crystal  symmetry  system  method  remark  result
amorphous Ta0.66B0.21P0.13Ox  -  -  ML-r²SCAN  a learned potential made the glass  ε_s 13.0
amorphous Sn0.34Zn0.31Pb0.27Si0.08Ox  -  -  ML-r²SCAN+rVV10  a learned potential made the glass  ΔE_form -1.79 eV atom⁻¹
trigonal CaO2H2 (0001) grown on monoclinic NiPS3 (001)  -  -  ML-r²SCAN+rVV10  this method failed a lab check  work of separation (WoS) 0.25 J/m2
Na(H2)(SH)  No. 26  Na diffusing interstitially, ion charge: 1, path: the easiest  ML-HSE06 on a learned potential's paths  -  migration barrier 0.27 eV
CuAlI2Br2  No. 5  -  ML-r²SCAN+rVV10  -  effective mass of a hole (m*_h) 2.98 mₑ
holmium technetium hydride Ho2TcH6  No. 225  -  ML-HSE  4f levels left out  estimated band-gap energy 0.00 eV
amorphous As–Sb–Te (36 at.% As, 23 at.% Sb and 41 at.% Te)  -  -  ML-r²SCAN+rVV10  a learned potential made the glass  Young's modulus 22.6 GPa
C13H12N2O  No. 2  -  ML-r²SCAN+rVV10  -  formation energy per atom -0.07 eV atom⁻¹
amorphous Ga44S29Ge18Si9 oxide  -  -  ML-r²SCAN+rVV10  a learned potential made the glass  ΔE_form -2.01 eV atom⁻¹
Ga (010)/GeSe monolayer junction  -  -  ML-r²SCAN+rVV10 with HSE06 band edges  this method failed a lab check  Schottky barrier height for electrons 0.94 eV
SrAs2O6  No. 162  -  ML-r²SCAN  without LO-TO splitting  highest optical phonon frequency at Γ 741 cm^-1
yttrium titanium nitride Y2TiN3  No. 139  -  ML-r²SCAN  -  estimated band-gap energy 0.00 eV
VN (100)/HfSe2 monolayer junction  -  -  ML-r²SCAN+rVV10  -  unrelaxed separation energy per unit area 0.64 J/m2
sillenite Bi12TiO20  -  -  ML-r²SCAN  -  effective mass of a hole (m*_h) 1.97 mₑ
CdBr2Cl5  P1  -  ML-r²SCAN+rVV10  -  effective mass of a hole (m*_h) 4.9 mₑ
vanadium chromium antimonide VCrSb  No. 164  -  ML-r²SCAN+rVV10  -  formation energy per atom -0.07 eV atom⁻¹
Bi3OS3(10-11) surface  No. 176  -  ML-r²SCAN+rVV10  -  E_vac − E_F 3.98 eV
W3MoB4Se11S  P-3m1  temperature: 300  ML-r²SCAN  -  directionally averaged lattice thermal conductivity κ_l at 300 K for a monoisotopic composition (Peierls–Boltzmann equation, r2SCAN) 49 W/(m K)
amorphous Si1O1.22N0.52 on GaAs  -  -  ML-r²SCAN with hybrid band edges  a learned potential made the glass; this method failed a lab check  conduction band discontinuity (insulator relative to the semiconductor) 3.32 eV
amorphous As8Ge36S56  -  -  ML-r²SCAN+rVV10  a learned potential made the glass  ΔE_form -0.20 eV atom⁻¹
gallium titanium tin oxide Ga2Ti2Sn2O9  No. 2  -  ML-r²SCAN  -  effective mass of a hole (m*_h) 1.45 mₑ
ScPdMo2 intermetallic  No. 63  neutral Mo monovacancy, Mo-rich growth conditions  ML-r²SCAN  -  energy of formation 2.09 eV
PbGeO3–BaTiO3 heterointerface grown on La0.5Y0.5ScO3(001)  -  -  an ML model of a dielectric-dependent hybrid + spin-orbit coupling  this method failed a lab check  valence band offset ΔE_v (positive if lower in the second layer) 0.56 eV
cobalt iron germanide Co2FeGe  No. 225  (110)-oriented surface  ML-r²SCAN+rVV10  -  surface energy γ 2.18 J/m2
AgCuBi intermetallic  No. 166  -  ML-r²SCAN, quasi-harmonic to first order  -  average linear CTE at 300 K (r2SCAN) 22.7 10⁻⁶/K
Fe6GeB2  C2/m  B and Fe on each other's sites, charge: 0  ML-r²SCAN  -  energy required to interchange two atoms on nearby lattice sites 2.49 eV
strontium scandium iridium oxide Sr4Sc6Ir2O11  No. 166  -  ML-r²SCAN  -  formation energy per atom -3.04 eV atom⁻¹
yttrium copper arsenide Y4Cu5As8  No. 10  -  ML-r²SCAN, quasi-harmonic to first order  -  average linear CTE at 300 K (r2SCAN) 14.2 10⁻⁶/K
RaMgTi2F12  Cc  -  ML-HSE  -  estimated band-gap energy 6.50 eV
YScOS2  P4/nmm  -  ML-r²SCAN+rVV10  -  electron band mass 0.38 mₑ
Rb2Cd2Po2S  No. 12  -  ML-HSE  -  estimated band-gap energy 1.61 eV
Ca4LaZr4Bi7S24  No. 2  -  ML-r²SCAN  -  formation energy per atom -1.37 eV atom⁻¹